Gd4Fe6B3C2 (P-1) by ML-r²SCAN → ε2^inter(1.5 eV) 22.9
YGe3Zn (I4mm) by ML-r²SCAN → ε2^inter(1.5 eV) 32.5
Sc3Nb13 (Amm2) by ML-r²SCAN → ε2^inter(1.5 eV) 22.7
Zr6ZnTl (F-43m) by ML-r²SCAN → ε2^inter(1.5 eV) 32.0
GdHg2SbPd15 (Pmma) by ML-r²SCAN → ε2^inter(1.5 eV) 27.7
CaScZn2Al2 (P-3m1) by ML-r²SCAN → ε2^inter(1.5 eV) 22.9
La2B (R3m) by ML-r²SCAN → ε2^inter(1.5 eV) 28.1
Hf3PdAs (Cmcm) by ML-r²SCAN → ε2^inter(1.5 eV) 25.8